{"compound": "magnesium telluride (MgTe)", "space_group": "P6_3mc", "system": "Br replacing Te (BrTe)", "method": "ML-HSE06", "remark": "further charges may be stable", "(+1/0) thermodynamic transition level above the valence band edge [eV]": 3.21}